Q: What does ML-r²SCAN give for Ba4Mg (Cmme)?
A: The Drude plasma energy ħΩ_p is 1.67 eV.

Q: What does ML-r²SCAN give for Zr in Co at 550 K?
A: The Gibbs free energy of grain boundary segregation is -1.00 eV.